# Approximate values from a learned model for materials that may not exist

| compound | symmetry | functional | optical dielectric constant |
|---|---|---|---|
| CaNb2F12 | #2 | ML-r2SCAN+U+rVV10 and HSE06 | 2.20 |